Surrogate-model predictions

compound  theory  remark  result
Pm-3m ZrRu(100) on Fd-3m ZrW2(100)  estimated r2SCAN+rVV10  -  work of separation per unit area 5.22 J/m^2
Zr₃AlN(001) (Cmcm) with a Pt₂Si₃(0001) (P6₃/mmc) overlayer  estimated r2SCAN+rVV10  -  work of separation per unit area 3.29 J/m^2
ZrO₂(100) (Pca2₁) with a Sr₂B₂O₅(101) (P2₁/c) overlayer  estimated r2SCAN+rVV10  -  work of separation per unit area 1.02 J/m^2
Pt₂Ge(101̄0) (P6̄2m) with a Mo(110) (Im3̄m) overlayer  estimated r2SCAN+rVV10  -  work of separation per unit area 4.35 J/m^2
Pm-3m Ti3AlC(110) on Fm-3m Au(111)  estimated r2SCAN+rVV10  -  work of separation per unit area 4.23 J/m^2
Ag₂O(110) (Pn3̄m) with a LaRh(010) (Cmcm) overlayer  estimated r2SCAN+rVV10  this method failed a lab check: work of separation  work of separation per unit area 3.15 J/m^2
ZrN(100) (Fm3̄m) with a Cd(101̄0) (P6₃/mmc) overlayer  estimated r2SCAN+rVV10  -  work of separation per unit area 1.35 J/m^2
P4/mmm FePt(101) on P21/m NbSe3(10-1)  estimated r2SCAN+rVV10  -  work of separation per unit area 1 J/m^2
Pm-3m HfIr3(111) on Imm2 Cu2SnTe3(121)  estimated r2SCAN+rVV10  -  work of separation per unit area 2.69 J/m^2
KCl(110) (Fm3̄m) with a Ti(0001) (P6₃/mmc) overlayer  estimated r2SCAN+rVV10  this method failed a lab check: work of separation  work of separation per unit area 0.61 J/m^2
TaC(100) (Fm3̄m) with an IrO₂(100) (P4₂/mnm) overlayer  estimated r2SCAN+rVV10  -  work of separation per unit area 3 J/m^2
VSi₂(0001) covered by AgMg(110)  estimated r2SCAN+rVV10  this method has passed no lab check, and failed one on pairs that react  interface separation energy 2.14 J/m^2
Cr₂AlC(0001) (P6₃/mmc) with a LaNi₂(111) (Fd3̄m) overlayer  estimated r2SCAN+rVV10  -  work of separation per unit area 3.03 J/m^2
Si(100) (Fd3̄m) with a CaSnO₃(001) (Pnma) overlayer  estimated r2SCAN+rVV10  -  work of separation per unit area 2.42 J/m^2
TbNiSb(110) (F4̄3m) with a ZrO₂(100) (P4₂/nmc) overlayer  estimated r2SCAN+rVV10  -  work of separation per unit area 1.61 J/m^2
BP(110) (F4̄3m) with a ZnSe₂(110) (Pa3̄) overlayer  estimated r2SCAN+rVV10  -  work of separation per unit area 1.28 J/m^2
I4/mmm In(101) on I-42d CdSnP2(101)  estimated r2SCAN+rVV10  this method failed a lab check: work of separation  work of separation per unit area 1.04 J/m^2
LaAsTe(001) (Pnma) with a Mo₂B(211) (I4/mcm) overlayer  estimated r2SCAN+rVV10  this method failed a lab check: work of separation  work of separation per unit area 2.06 J/m^2
Sr-terminated SrSnO₃(010) covered by Be(0001)  estimated r2SCAN+rVV10  this method failed a lab check: a work of adhesion's change between two substrates  interface separation energy 0.99 J/m^2
Ni₃P(110) (I4̄) with a TaNi₃(100) (Pmmn) overlayer  estimated r2SCAN+rVV10  -  work of separation per unit area 3.84 J/m^2
Mo₃Te₄(101̄1) (R3̄) with an Ag(111) (Fm3̄m) overlayer  estimated r2SCAN+rVV10  -  work of separation per unit area 1.18 J/m^2
TaO₂(100) (P4₂/mnm) with a Hf(101̄0) (P6₃/mmc) overlayer  estimated r2SCAN+rVV10  -  work of separation per unit area 3.64 J/m^2
Pnma Ca3SiO(001) on Pm-3m K3AuO(110)  estimated r2SCAN+rVV10  -  work of separation per unit area 0.95 J/m^2
SiC₂N₄(110) (Pn3̄m) with a NbTe₄(100) (P4/mcc) overlayer  estimated r2SCAN+rVV10  this method failed a lab check: work of separation  work of separation per unit area 0.21 J/m^2